# Predictions of a model fitted to DFT for real and hypothetical materials (not first-principles results)

With ML-HSE06, we obtain for Hg$_3$MoO$_2$F$_6$ [C2/m] an estimated band gap with spin-orbit coupling of 2.40 eV. Calculations on TiNbTe$_4$ [C2/m] with ML-r2SCAN+rVV10 yield a least unscreened plasma energy over polarisations of 1.63 eV. With ML-r2SCAN+rVV10 shifted to the HSE06 gap, we obtain for SrBeI$_4$ [R3m] a Abbe number of 25.2. Calculations on LaNi$_6$Si$_4$ [P$\bar{6}$m2] with ML-r2SCAN yield an interband ε2 (5 eV) of 9.8. Calculations on SrBaGaSn [Amm2] with ML-r2SCAN yield a Poisson ratio of 0.217. Calculations on a Cmcm Hf$_3$AlN(021)/Pm$\bar{3}$m Fe$_4$N(100) junction with ML-r2SCAN+rVV10 yield a contact potential of 0.01 eV. With ML-r2SCAN, we obtain for Bi$_2$NiPtO$_6$ [P2$_1$/c] a largest atomic moment of 1.63 μB. With ML-r2SCAN, we obtain for Ba$_2$MgNbO$_6$ [Fm$\bar{3}$m] an interband ε2 (5 eV) of 1.30.